These calculated values have been blurred a little, so none is exact

[approximate HSE06] orthorhombic HfO2 in Pca21, #29, F–C defect pair (F(O)–C(O)): binding energy (positive if they attract) (C_O(+3) + F_O(+1) → C_O–F_O(+4)) = -0.34 eV
[approximate HSE06] 4H-SiC in P63mc, vanadium (V, which isn't a vacancy) on Si's site next to a vacancy of C: binding energy (positive if they attract) (between neutral defects) = 2.75 eV